Estimates for ideal, clean interfaces

[estimated r2SCAN+rVV10] I-4 Zr3Te(110) on P6/mmm YB2(11-20): work per unit area to separate the interface into two free surfaces = 3.37 J/m^2
[estimated r2SCAN+rVV10] NiGe(101) [Pnma]/Ho(10-10) [P63/mmc] junction: work per unit area to separate the interface into two free surfaces = 3.33 J/m^2
[estimated r2SCAN+rVV10] TaMoN(001) [P4/nmm]/Ta2GaC(0001) [P63/mmc] junction: work per unit area to separate the interface into two free surfaces = 3.05 J/m^2
[estimated r2SCAN+rVV10] NaBr(100) [Fm-3m]/BeTe(110) [F-43m] junction: work per unit area to separate the interface into two free surfaces = 0.17 J/m^2